| compound | theory | remark | Young's modulus [GPa] |
|---|---|---|---|
| amorphous (Bi2O3)0.84(Ta2O5)0.16 | ML-r2SCAN+rVV10 | a learned potential made the glass | 48.7 |
| amorphous (Ta2O5)0.59(Nb2O5)0.25(Bi2O3)0.16 | ML-r2SCAN+rVV10 | a learned potential made the glass | 77 |